Estimates for ideal, clean interfaces

rhombohedral antimony(0001)/hexagonal technetium(10-11) interface | ML-predicted r²SCAN+rVV10 | work of separation 2.24 J m-2
hexagonal zinc(10-10)/orthorhombic V6Si5(011) interface | ML-predicted r²SCAN+rVV10 | work of separation 2.67 J m-2
trigonal ThCu2P2(0001)/cubic lead titanate (110) interface | ML-predicted r²SCAN+rVV10 | work of separation 0.68 J m-2
I4/mmm HfH2(101) on P42/mnm MnF2(101) | ML-predicted r²SCAN+rVV10 (remark: this method failed a lab check: work of separation) | work of separation 1.56 J m-2
orthorhombic RbO(011)/orthorhombic iron diselenide (001) interface | ML-predicted r²SCAN+rVV10 | work of separation 0.49 J m-2
P-31c Ti3O(10-10) on I4/mmm In(001) | ML-predicted r²SCAN+rVV10 | work of separation 2.45 J m-2
orthorhombic Y3Ge5(011)/rock-salt protactinium nitride (100) interface | ML-predicted r²SCAN+rVV10 | work of separation 1.83 J m-2
I4/mmm Ba2PbO4(001) on Pnma Sb2Se3(100) | ML-predicted r²SCAN+rVV10 | work of separation 0.47 J m-2
Fm-3m TiC(100) on Fm-3m K2SnCl6(100) | ML-predicted r²SCAN+rVV10 (remark: this method failed a lab check: work of separation) | work of separation 0.25 J m-2
P63/mmc AuSn(10-10) on P-3m1 La2O2S(0001) | ML-predicted r²SCAN+rVV10 (remark: this method failed a lab check: work of separation) | work of separation 0.58 J m-2
hexagonal zirconium diboride (0001)/cubic ZrRu(111) interface | ML-predicted r²SCAN+rVV10 | work of separation 5.36 J m-2
orthorhombic TaNi3(001)/cubic Laves phase ScNi2(110) interface | ML-predicted r²SCAN+rVV10 | work of separation 4.37 J m-2
tetragonal yttrium tetraboride (110)/fcc lead(111) interface | ML-predicted r²SCAN+rVV10 | work of separation 1.82 J m-2
Os(0001) on N-ended TaN(11−21) (ε-TaN structure) | ML-predicted r²SCAN+rVV10 (remark: this method has passed no lab check, and failed one on pairs that react) | work of separation 3.2 J m-2
η′-Cu6Sn5(100)/hexagonal Ru7B3(10-10) interface | ML-predicted r²SCAN+rVV10 | work of separation 3.34 J m-2
α-Pt2Si(101)/tetragonal CdZnTe2(100) [zincblende (110)] interface | ML-predicted r²SCAN+rVV10 (remark: this method failed a lab check: work of separation) | work of separation 1 J m-2